Estimates, from a fitted model

Columns: ML-estimated thermal conductivity [W/(m K)]; ML-estimated melting point [K]
Sn(LaTe$_{2}$)$_{2}$, 0.76 1600
Rb3Sb0.02As0.98Se4, 0.67 840
sodium thallium bismuth sulfide (Na$_{3}$Tl$_{4}$Bi$_{5}$S$_{11}$), 0.57 960
Ca0.4Sr0.6F2, 3.95 1600
In(BrO$_{3}$)$_{3}$, 1.75 600
CsSmTi2O6, 1.63 1800
AgGd(MoO$_{4}$)$_{2}$, 1.68 1300
Eu$_{2}$InGaSeO$_{5}$, 3.73 1700
Ta$_{1.9}$Sb$_{0.1}$NiO$_{6}$, 4.52 2100
ScSbAu, 2.99 1500
lithium niobium selenide (LiNbSe$_{3}$), 1.26 1100
As3AgO5, 1.65 730
La$_{3}$Fe$_{2}$Cl$_{3}$O$_{6}$, 3.39 1500
ErCuSi2, 23.3 1500
mercury tin arsenide (HgSnAs$_{2}$), 2.86 810
molybdenum zinc oxide (Mo$_{2}$ZnO$_{7}$), 2.53 930